Ta3Sn on GaN(0001) was studied in ML-DFT (r2SCAN), where its specific interfacial energy equals 0.43 J/m².
Within ML-DFT (r2SCAN), the Ta2AlC/6H-SiC(000-1) metal-semiconductor junction is found to have a specific interfacial energy of 0.50 J/m².